Surrogate-model predictions

With surrogate r2SCAN+rVV10, we obtain for cubic YH2(111) grown on cubic LiBr(100) (remark: this method failed a lab check: work of separation) an interface separation energy of 0.4 J/m2.